ML-r2SCAN gives Nb12Ge3As (space group Pmmm) an interband part of Im ε(ω) at a photon energy of 2 eV of 28.
ML-r2SCAN predicts that tetragonal La$_2$Mg$_5$AlB$_2$ (space group P4/mbm) has a CIE L* of 82.
ML-r2SCAN gives tetragonal Sr$_2$Ta$_3$InAl$_4$ (space group P-4m2) a Debye velocity of 2.7 km/s.
ML-r2SCAN gives tetragonal ScFe$_4$As$_2$ (space group P4$_2$/mnm) a vibrational free energy F$_{vib}$ at T = 600 K of -142 meV atom⁻¹.